Neural-network predictions for real and hypothetical materials (not calculations)

ML-r2SCAN with HSE06 band edges gives a Pt self-interstitial in PtSn14ZrO32 [P2, #3] (remark: further charges may be stable) a transition level above valence band (+1/0) of 2.53 eV.
ML-r2SCAN with HSE06 band edges predicts that Sb on Ge's site in Ge5Si11 [Cm] (remark: further charges may be stable) has a transition level above valence band (+1/0) of 1.02 eV.